ML estimates for known or invented materials (not simulated directly)

Ba4Nb4O11 (P4/mmm) was studied in ML-DFT-r2SCAN, where its hyperbolic bandwidth equals 0.123 eV.